ML-DFT (r2SCAN) gives Sr₂AgIn₃ (Pmm2) a negative of the ratio of the real to the imaginary part of the permittivity at 633 nm of 0.54.

ML-DFT (r2SCAN) gives B2 YP a negative of the ratio of the real to the imaginary part of the permittivity at 633 nm of 0.04.

ML-DFT (r2SCAN) predicts that BaRu₂In₃ (Cmcm) has a negative of the ratio of the real to the imaginary part of the permittivity at 633 nm of 0.27.

ML-DFT (r2SCAN) gives Pa₂Mn₃Co (Cm) a negative of the ratio of the real to the imaginary part of the permittivity at 633 nm of 0.06.

ML-DFT (r2SCAN) predicts that MnZn₂In₃ (I4mm) has a negative of the ratio of the real to the imaginary part of the permittivity at 633 nm of 0.64.

ML-DFT (r2SCAN) predicts that ErCo₃Zn₂ (Imma) has a negative of the ratio of the real to the imaginary part of the permittivity at 633 nm of 0.26.

ML-DFT (r2SCAN) gives SrSiZn₄ (P-6m2) a negative of the ratio of the real to the imaginary part of the permittivity at 633 nm of 0.03.

ML-DFT (r2SCAN) gives SrRu₂Al₅ (Immm) a negative of the ratio of the real to the imaginary part of the permittivity at 633 nm of 0.49.

ML-DFT (r2SCAN) predicts that SrPtGe₉ (P6₃/mmc) has a negative of the ratio of the real to the imaginary part of the permittivity at 633 nm of 0.03.

ML-DFT (r2SCAN) predicts that CaCu₂AgGa₂ (Cmmm) has a negative of the ratio of the real to the imaginary part of the permittivity at 633 nm of 0.56.

ML-DFT (r2SCAN) predicts that RuW₆Sn (P-6m2) has a negative of the ratio of the real to the imaginary part of the permittivity at 633 nm of 0.02.

ML-DFT (r2SCAN) gives SrPt3Ge2 (C2/m) a negative of the ratio of the real to the imaginary part of the permittivity at 633 nm of 0.30.

ML-DFT (r2SCAN) predicts that LaRhIn₄ (Pmma) has a negative of the ratio of the real to the imaginary part of the permittivity at 633 nm of 0.18.

ML-r2SCAN+rVV10 gives Ca₂NiZr (R3m) a negative of the ratio of the real to the imaginary part of the permittivity at 633 nm of 0.42.

ML-DFT (r2SCAN) predicts that Y₂InPt₃Pb₄ (Amm2) has a negative of the ratio of the real to the imaginary part of the permittivity at 633 nm of 0.16.

ML-DFT (r2SCAN) predicts that Ca₂AgCd₆ (P-3m1) has a negative of the ratio of the real to the imaginary part of the permittivity at 633 nm of 1.87.